A fitted model's guesses for real and hypothetical materials (not first-principles results):

ML-r2SCAN+rVV10 gives orthorhombic ZrCrSi₂ (zirconium chromium silicide) [Cmcm, No. 63] a G-modulus of 100 GPa.
ML-HSE06+SOC gives the junction between In₀.₅Ga₀.₅As and Zn₀.₁₈₇₅Mg₀.₈₁₂₅S₀.₆₂₅Te₀.₃₇₅ (substrate: In₀.₃₁₂₅Ga₀.₆₈₇₅As(001)) (remark: this method failed a lab check) a conduction band offset of Zn₀.₁₈₇₅Mg₀.₈₁₂₅S₀.₆₂₅Te₀.₃₇₅ with respect to In₀.₅Ga₀.₅As of 1.02 eV.